Properties predicted by machine learning for materials that may not exist (not simulated directly):

ML-r2SCAN+rVV10 run on Zn3Si2O5(OH)4 bilayer (remark: this method failed a lab check) finished: separation energy per unit area = 0.349 J m-2
ML-r2SCAN+rVV10 run on Au (111) in contact with C-terminated antiperovskite-structured Ti3AlC (001) (remark: this method failed a lab check) finished: interface separation energy = 2.86 J m-2
ML-hybrid DFT (HSE06) run on AcOI (301) surface (Imm2), from the bulk band edges finished: IP = 6.32 eV
ML-DFT (r2SCAN) run on La2OSeF2 (R-3m), at 300 K finished: phonon thermal conductivity of the isotopically pure crystal = 3.7 W/m·K
ML-DFT (r2SCAN) run on Zn4BaO5 (Pna2_1) finished: enthalpy of formation = -1.85 eV atom⁻¹
ML-r2SCAN+rVV10 run on HoTlZnCdS4 (R-3m), at 300 K finished: phonon thermal conductivity of the isotopically pure crystal = 1.25 W/m·K
ML-DFT (r2SCAN) run on BaSi/InAlP2 (001) Schottky contact finished: specific interfacial energy = -0.56 J m-2
ML-hybrid DFT (HSE06) run on Y3Al5O12 (Pm) finished: ε∞ = 3.35
ML-r2SCAN+rVV10 run on Pt3Sn (111) in contact with rock salt-structured CaO (001) (remark: this method failed a lab check) finished: interface separation energy = 1.08 J m-2
ML-r2SCAN+rVV10 run on Cs2Se3 (110)/NaYS2 (0001) interface, lattice match 3 (remark: this method failed a lab check) finished: work of separation per unit area = 0.44 J m-2
ML-r2SCAN+U run on Cu2Mn(TaO4)2 (011) surface (P-1) finished: IP = 5.91 eV
ML-HSE06 with spin-orbit coupling where it matters, over all directions run on BaAg2GeS4 (Cc) finished: average electron effective mass = 0.29 m_0
ML-DFT (r2SCAN) run on melt-quenched amorphous Ti-Hf-Cu (33 at.% Hf and 29 at.% Cu, balance Ti) (remark: a learned potential made the glass; the modulus is about 15% above a fully relaxed glass's) finished: elastic modulus = 88 GPa
ML-DFT (r2SCAN) run on NbRh3 on Si(111), with segregated Sn finished: specific interfacial energy = -0.61 J m-2
ML-DFT (r2SCAN) run on Y3Sc6Al5Ge2Te23 (R3) finished: average electron effective mass = 1.39 m_0
ML-DFT (r2SCAN) run on V7Co (P-4m2) finished: G = 50 GPa